Approximate values from a learned model for real and hypothetical materials (not first-principles results):

[ML-r2SCAN+rVV10] Ba4Zr3TiS12 (Pm): estimated electronic band gap = 0.75 eV
[ML-r2SCAN+rVV10 with HSE06 band edges] Au(111) on Ta3N5(110) (pseudobrookite structure): n-type barrier height = 0.63 eV
[ML-DFT-r2SCAN] orthorhombic La3Ru2Ga3 (Cmcm), neutral vacant Ga site (VGa), Ga-rich: ΔEf = 1.81 eV
[ML-DFT-r2SCAN] Ti3Nb on amorphous HfSiO4 (remark: a learned potential made the glass; this method failed a lab check): effective work function = 4.00 eV
[ML-DFT-r2SCAN] triclinic Nd3Lu4V3Si2O22 (P-1): static dielectric constant = 13.9
[ML-r2SCAN+rVV10] tetragonal LiTi2Bi3 (P-4m2): estimated electronic band gap = 0.00 eV
[ML-DFT-r2SCAN] amorphous Fe44B38P18 (remark: a learned potential made the glass): mass density = 5.97 g/cm3
[ML-DFT-r2SCAN] orthorhombic Hf3SnO8 (Cmce): mh = 2.10 m0
[ML-DFT-r2SCAN] NaMg4V3O12 (I-42d): mh = 11.6 m0
[ML-DFT-r2SCAN] largely disordered BeHf/zirconia interface, interfacial oxygen 7 nm⁻² (remark: a learned potential made the glass; this method failed a lab check): effective work function = 3.54 eV
[ML-r2SCAN with HSE06 band edges] Nb3Ga2/gallium nitride (10-10) (remark: this method failed a lab check): n-type barrier height = 0.97 eV
[ML-r2SCAN+rVV10] film of ZrNi3(0001) on CaTi2O4(001) (remark: this method failed a lab check): work per unit area to separate the interface into two free surfaces = 2.49 J/m2
[ML-DFT-r2SCAN] Fe3Pt/hafnium oxide interface (remark: a learned potential made the glass; this method failed a lab check): effective work function = 4.39 eV
[ML-DFT-r2SCAN] triclinic BaLa2O4 (P1): estimated electronic band gap = 3.55 eV
[ML-DFT-r2SCAN] Zr (P6/mmm), dilute Sr solute: heat of solution with respect to the pure elemental solute = 1.88 eV
[ML-r2SCAN+rVV10] Al(111) on KTaO3(110) (cubic perovskite structure) (remark: this method failed a lab check): reversible work per unit area to separate the interface into two free surfaces = 0.98 J/m2